Machine-learning estimates, not calculations

the cubic RuTe2(111)/orthorhombic PbCl2(001) interface was studied in ML-r2SCAN+rVV10, where its W_sep equals 0.38 J m-2.
Within ML-r2SCAN+rVV10, the cubic TiN(100)/hexagonal Ho(10-11) interface is found to have a W_sep of 2.21 J m-2.